Estimates, from a fitted model

Columns: ML-estimated energy gap [eV]; ML-estimated Vickers hardness H_V [GPa]; ML-estimated volume per atom [Å³]; ML-estimated Debye temperature [K]; ML-estimated bulk modulus [gigapascals]
SeO: 3.07 1.63 18.76 190 18.6
Cs₀.₉K₀.₁PSe₆: 2.16 1.00 30.3 140 13.3
EuPdGeSe₄: 1.63 2.12 25.4 190 37.4
BiSBr₀.₄I₀.₆: 1.65 0.78 28.6 140 24.8
Ga₀.₉₉CuSn₀.₀₁S₂: 2.42 4.36 18.82 350 91
Ba₃Bi₂S₆: 1.41 1.40 29.2 210 42.0
Rb₂.₉₅Cs₀.₀₅TaO₈ (I-42m): 4.40 1.65 16.89 220 31.8
K2La2Zr3O10: 4.88 7.3 14.90 480 116